Formula, Functional, Remark, "Φ_m,eff [eV]"
a-HfO₂ with a largely disordered SrZr metal gate, ML-r2SCAN, a learned potential made the glass; this method failed a lab check, 3.3
Ti3Si on amorphous HfO2 with 4.5 O/nm² between them, ML-r2SCAN, a learned potential made the glass; this method failed a lab check, 3.7
"a-HfSiO₄ with a crystalline Zr₃WC₄ metal gate, with 4.5 interfacial O atoms per nm²", ML-r2SCAN, a learned potential made the glass; this method failed a lab check, 4.0
a-Al₂O₃ with a Be₃Si metal gate, ML-r2SCAN, a learned potential made the glass; this method failed a lab check, 3.6
a-Al₂O₃ with a crystalline Zr₃MoC₄ metal gate, ML-r2SCAN, a learned potential made the glass; this method failed a lab check, 3.9
"a-ZrO₂ with a BiTi metal gate, with 4.5 interfacial O atoms per nm²", ML-r2SCAN, a learned potential made the glass; this method failed a lab check, 3.8
Ru3Rh on amorphous HfO2, ML-r2SCAN, a learned potential made the glass; this method failed a lab check, 4.5
"a-Al₂O₃ with a crystalline Ta₃NbC₄ metal gate, with 4.5 interfacial O atoms per nm²", ML-r2SCAN, a learned potential made the glass; this method failed a lab check, 4.1
a-SiO₂ with a V₃Hf metal gate, ML-r2SCAN, a learned potential made the glass; this method failed a lab check, 3.7
a-HfSiO₄ with a MgMn metal gate, ML-r2SCAN, a learned potential made the glass; this method failed a lab check, 3.7
"a-HfO₂ with a largely disordered PdY metal gate, with 2 interfacial O atoms per nm²", ML-r2SCAN, a learned potential made the glass; this method failed a lab check, 3.5
crystalline Nb3Hf on amorphous Al2O3 with 2 O/nm² between them, ML-r2SCAN, a learned potential made the glass; this method failed a lab check, 3.8
crystalline V3TaN4 on amorphous HfO2, ML-r2SCAN, a learned potential made the glass; this method failed a lab check, 3.8
"a-HfO₂ with a Ti₃Al metal gate, with 2 interfacial O atoms per nm²", ML-r2SCAN, a learned potential made the glass; this method failed a lab check, 3.6
a-ZrO₂ with an Os metal gate, ML-r2SCAN, a learned potential made the glass; this method failed a lab check, 4.5
a-ZrO₂ with a Tc₃Ag metal gate, ML-r2SCAN, a learned potential made the glass; this method failed a lab check, 4.1